Estimates from a network trained on simulations for known or invented materials.

sodium scandium plutonium sulfide (Na$_{2}$ScPuS$_{4}$) (#10) by ML-r2SCAN => energy of formation -2.0 eV/atom
TaN(110)–single-layer PdSe$_{2}$ interface by ML-r²SCAN+rVV10 => unrelaxed work of separation 4.7 J/m²
KCaZrAl$_{4}$Co$_{2}$ (#148) by ML-r2SCAN => shear modulus 24 GPa
TiNi$_{3}$/diamond(110) interface by ML-r2SCAN => interface energy 3.8 J/m²
Hf(0001)–NiSi(011) interface by ML-r²SCAN+rVV10 (remark: this method failed a lab check) => work of separation 4.0 J/m²
TiNbSn$_{2}$ intermetallic (#6), (001) surface by ML-RPBE => surface energy 0.7 J/m2
Cd2Zn3Se3S2 (P21), Mn on Cd's site by ML-HSE06 (remark: further charges may be stable) => transition level above valence band (0/-1) 2.6 eV
Hf2N2O (Immm), O on N's site by ML-HSE06 (remark: further charges may be stable) => transition level above valence band (0/-1) 3.3 eV
zircon-type ZrSiO$_{4}$(110)/tetragonal SrAu$_{2}$O$_{4}$(100) heterointerface by ML-r²SCAN+rVV10 with HSE06 band edges => valence offset (film less substrate) -1.4 eV
cubic CaTe(100) grown on fcc Ni(111) by ML-r²SCAN+rVV10 (remark: this method failed a lab check) => work of separation 1.5 J/m²
Nb5V2N8 (Cmcm), (111) surface by ML-r2SCAN => work function 3.7 eV
C$_{14}$H$_{18}$O$_{12}$Se$_{2}$Zn (#2) by ML-r²SCAN+rVV10 => hole mass 6 m_e